compound, symmetry, theory, energy offset between the first and second valence bands [eV]
C14H13NO6Zn, No. 2, ML-r2SCAN+rVV10, 0.041
Cs2CdC2O6, No. 166, ML-r2SCAN, 0.050